Neural-network predictions.

Compound & Symmetry & Method & Estimated minimum direct energy gap [eV] \\
\hline
rhombohedral K2PtI6O18 & R-3 & ML-HSE06 & 4.03 \\